# ML estimates for real and hypothetical materials

With ML-r2SCAN+rVV10, we obtain for CsRb5Te3 (P4_2/mnm) a conduction-band effective mass of 0.31 m_e.
Calculations on Pr on the Cd site in CdZnS2 (Pmc2_1) (in the growth environment that most promotes this defect) with ML-r2SCAN with HSE06 band edges (remark: further charges may be stable) yield a formation energy with the Fermi level at midgap of 0.75 eV.
Calculations on a (010)-oriented Mn3V7CuO21 surface (P2_1/m) with ML-r2SCAN+U+rVV10 yield an ionization potential (IP) of 6.34 eV.
With ML-r2SCAN with HSE06 band edges, we obtain for Cr on the Zn site in Cu2ZnGeSe2S2 (Pmn2_1) (remark: further charges may be stable) a (0/+) thermodynamic transition level above the valence band edge of 0.37 eV.